ML estimates for real and hypothetical materials.

| Compound | Symmetry | Case | Theory | Remark | (+/0) donor level above the valence band [eV] |
|---|---|---|---|---|---|
| Ru$_{3}$SeS$_{5}$ | No. 19 | interstitial H atom ($\mathrm{H_{i}}$) | ML-DD-RSH-CAM | further charges may be stable | 1.22 |
| AgInO2 | R-3m | Pt on Ag's site | ML-r2SCAN with HSE06 band edges | further charges may be stable | 0.83 |